{"formula": "monoclinic KNiO4Sb", "sg": "Cm, no. 8", "xc": "ML-r2SCAN+U", "predicted electronic band gap [eV]": 2.30}
{"formula": "triclinic Al7O48SnW12", "sg": "P1, no. 1", "xc": "ML-r2SCAN", "predicted electronic band gap [eV]": 0.36}
{"formula": "tetragonal Ga2LiY3", "sg": "P4/mmm, no. 123", "xc": "ML-r2SCAN", "predicted electronic band gap [eV]": 0.00}
{"formula": "WMoTe2Se2", "sg": "P-3m1", "xc": "ML-r2SCAN", "predicted electronic band gap [eV]": 0.77}